{"compound": "CsRbAlGaS4", "space_group": "P2_1/c", "method": "ML-r2SCAN", "band gap Eg neglecting spin-orbit coupling (r2SCAN) [eV]": 3.72}
{"compound": "ordered Ba0.8Ca0.2Se", "space_group": "R-3m", "method": "ML-r2SCAN", "band gap Eg neglecting spin-orbit coupling (r2SCAN) [eV]": 2.23}
{"compound": "Na2TeCl6", "space_group": "Fm-3m", "method": "ML-r2SCAN", "band gap Eg neglecting spin-orbit coupling (r2SCAN) [eV]": 2.95}
{"compound": "FrBaF3", "space_group": "Pm-3m", "method": "ML-r2SCAN", "band gap Eg neglecting spin-orbit coupling (r2SCAN) [eV]": 6.23}
{"compound": "C24H16F4Cu2MnN8", "space_group": "P-1", "method": "ML-r2SCAN", "band gap Eg neglecting spin-orbit coupling (r2SCAN) [eV]": 1.27}
{"compound": "KAgSn2F6", "space_group": "P1", "method": "ML-r2SCAN", "band gap Eg neglecting spin-orbit coupling (r2SCAN) [eV]": 3.56}
{"compound": "K2TeF6", "space_group": "I4/m", "method": "ML-r2SCAN", "band gap Eg neglecting spin-orbit coupling (r2SCAN) [eV]": 4.63}
{"compound": "Ta4Ir5Sb5", "space_group": "I-4", "method": "ML-r2SCAN", "band gap Eg neglecting spin-orbit coupling (r2SCAN) [eV]": 1.29}
{"compound": "ZnCoAsSe", "space_group": "R3m", "method": "ML-r2SCAN", "band gap Eg neglecting spin-orbit coupling (r2SCAN) [eV]": 0.35}
{"compound": "TaAcO4", "space_group": "Cm", "method": "ML-r2SCAN", "band gap Eg neglecting spin-orbit coupling (r2SCAN) [eV]": 4.03}
{"compound": "Rb2Mg5As4", "space_group": "Cmcm", "method": "ML-r2SCAN", "band gap Eg neglecting spin-orbit coupling (r2SCAN) [eV]": 1.71}
{"compound": "AgMgGaF6", "space_group": "P-31c", "method": "ML-r2SCAN", "band gap Eg neglecting spin-orbit coupling (r2SCAN) [eV]": 2.98}
{"compound": "ordered MgSe0.8Te0.2", "space_group": "Immm", "method": "ML-r2SCAN", "band gap Eg neglecting spin-orbit coupling (r2SCAN) [eV]": 1.48}
{"compound": "BaSrTeSe", "space_group": "R3m", "method": "ML-r2SCAN", "band gap Eg neglecting spin-orbit coupling (r2SCAN) [eV]": 2.07}
{"compound": "Sb2OTe2", "space_group": "C2/m", "method": "ML-r2SCAN", "band gap Eg neglecting spin-orbit coupling (r2SCAN) [eV]": 0.46}
{"compound": "C15H20Br2O3", "space_group": "Cc", "method": "ML-r2SCAN", "band gap Eg neglecting spin-orbit coupling (r2SCAN) [eV]": 3.88}
{"compound": "RbNaV2O6", "space_group": "C2/c", "method": "ML-r2SCAN", "band gap Eg neglecting spin-orbit coupling (r2SCAN) [eV]": 3.52}
{"compound": "Ho2Mn6Ag3As3O21", "space_group": "P2_1/c", "method": "ML-r2SCAN", "remark": "4f levels left out", "band gap Eg neglecting spin-orbit coupling (r2SCAN) [eV]": 1.31}
{"compound": "ordered Sr0.5Ca0.5O", "space_group": "I-42d", "method": "ML-r2SCAN", "band gap Eg neglecting spin-orbit coupling (r2SCAN) [eV]": 3.43}
{"compound": "cesium chromate", "space_group": "Cmcm", "method": "ML-r2SCAN", "band gap Eg neglecting spin-orbit coupling (r2SCAN) [eV]": 3.45}
{"compound": "I13H10Cl2N2PdS", "space_group": "P-1", "method": "ML-r2SCAN", "band gap Eg neglecting spin-orbit coupling (r2SCAN) [eV]": 0.63}
{"compound": "CsAgSb2Se2", "space_group": "C2/m", "method": "ML-r2SCAN", "band gap Eg neglecting spin-orbit coupling (r2SCAN) [eV]": 0.55}
{"compound": "C8H18Cl4N2O4Ge", "space_group": "P2_1/c", "method": "ML-r2SCAN", "band gap Eg neglecting spin-orbit coupling (r2SCAN) [eV]": 4.37}
{"compound": "BaPbSi2Se4", "space_group": "P2/m", "method": "ML-r2SCAN", "band gap Eg neglecting spin-orbit coupling (r2SCAN) [eV]": 0.60}
{"compound": "Rb2LiLuCl6", "space_group": "Fm-3m", "method": "ML-r2SCAN", "band gap Eg neglecting spin-orbit coupling (r2SCAN) [eV]": 5.84}
{"compound": "ordered Mg0.8Cd0.2Se", "space_group": "Cmc2_1", "method": "ML-r2SCAN", "band gap Eg neglecting spin-orbit coupling (r2SCAN) [eV]": 2.79}
{"compound": "Rb2SrGdPbCl8", "space_group": "P21", "method": "ML-r2SCAN", "band gap Eg neglecting spin-orbit coupling (r2SCAN) [eV]": 2.17}
{"compound": "K5BiO4", "space_group": "P2_1/c", "method": "ML-r2SCAN", "band gap Eg neglecting spin-orbit coupling (r2SCAN) [eV]": 2.73}
{"compound": "KNaAgSeCl", "space_group": "Cmc2_1", "method": "ML-r2SCAN", "band gap Eg neglecting spin-orbit coupling (r2SCAN) [eV]": 1.52}
{"compound": "Li2InScF6", "space_group": "Imm2", "method": "ML-r2SCAN", "band gap Eg neglecting spin-orbit coupling (r2SCAN) [eV]": 4.04}
{"compound": "KNaZrBr6", "space_group": "P-31c", "method": "ML-r2SCAN", "band gap Eg neglecting spin-orbit coupling (r2SCAN) [eV]": 3.32}
{"compound": "Y6Ti6Se4S2O15", "space_group": "I4/mmm", "method": "ML-r2SCAN", "band gap Eg neglecting spin-orbit coupling (r2SCAN) [eV]": 0.61}